These calculated values have been blurred a little, so none is exact

[approximate HSE06] 4H-SiC (P63mc), F on C's site next to P on C's site (remark: at or just beyond a band edge in HSE06): transition level below conduction band (0/-1) = -0.02 eV
[approximate HSE06] baddeleyite (zirconia), Ca on the Zr site (remark: the host may rearrange around Ca_Zr(0)): transition level below conduction band (0/-2) = 3.73 eV
[approximate HSE06] carbon (Fd-3m), pair made of an As substitutional and a Sn substitutional (remark: As_C–Sn_C(0) may not be converged; As_C–Sn_C(-1) may not be converged; at or just beyond a band edge in HSE06): transition level below conduction band (0/-1) = 0.39 eV
[approximate HSE06] beta-gallium oxide, pair made of C on the O site and In on the Ga site (remark: the host may rearrange around C_O–In_Ga(+2)): transition level below conduction band (+3/+2) = 1.99 eV
[approximate HSE06] HfO2 (Pca21), Si on Hf's site next to Ta on Hf's site (remark: some electrons of Si_Hf–Ta_Hf(-4) may be the host's own; the host may rearrange around Si_Hf–Ta_Hf(-4)): transition level below conduction band (-2/-4) = 0.37 eV
[approximate HSE06] α-alumina (R-3c), pair made of C on the Al site and La on the Al site: transition level below conduction band (-1/-2) = 2.43 eV
[approximate HSE06] cubic boron arsenide, pair made of Si on the As site and the As vacancy (remark: Si_As–v_As(0) can rearrange into a lower defect; Si_As–v_As(-1) can rearrange into a lower defect): transition level below conduction band (0/-1) = 0.09 eV
[approximate HSE06] gallium nitride, pair made of In on the Ga site and the Ga vacancy (remark: In_Ga–v_Ga can rearrange into a lower defect): transition level below conduction band (-2/-3) = 0.85 eV
[approximate HSE06] 2H-tungsten disulfide, pair made of Cl on the S site and the H interstitial: transition level below conduction band (0/-1) = 0.03 eV
[approximate HSE06] cubic boron nitride, pair made of C on the N site and the B vacancy (remark: C_N–v_B(+1) can rearrange into a lower defect; C_N–v_B can rearrange into a lower defect): transition level below conduction band (+1/0) = 5.62 eV
[approximate HSE06] zinc oxide, pair made of Ag on the Zn site and Li on the Zn site: transition level below conduction band (0/-1) = 1.91 eV